Estimated by a model fitted to DFT

[surrogate DFT-HSE06] o-HfO₂ (space group Pca2₁), interstitial potassium atom adjacent to an interstitial fluorine atom: binding energy (> 0 is attractive) for Fᵢ[0] + Kᵢ[+] → (Fᵢ-Kᵢ)[+] = 0.3 eV
[ML-DFT-HSE06] 4H-SiC, carbon-site gallium adjacent to silicon-site beryllium: binding energy (> 0 is attractive) for Be_{Si}[0] + Ga_{C}[+] → (Be_{Si}-Ga_{C})[+] = 3.1 eV
[ML-estimated DFT-HSE06] α-Al2O3 (space group R-3c), Fe on Al's site next to Mg on Al's site: binding energy (> 0 is attractive) for Fe_{Al}[-] + Mg_{Al}[-] → (Fe_{Al}-Mg_{Al})[2-] = -0.41 eV